These calculated values have been blurred a little, so none is exact

* monoclinic ZrO2 in P21/c, nearest-neighbour pair of the V_O defect and a single C atom replacing O: approximate HSE06 (remark: C_O–v_O(+8) is lower with its parts further apart; the host may rearrange around C_O–v_O(+8); C_O–v_O(+8) may not be converged; C_O(+6) may not be converged) Fermi-level-dependent binding energy at the host's own trapped hole's level -2.12 eV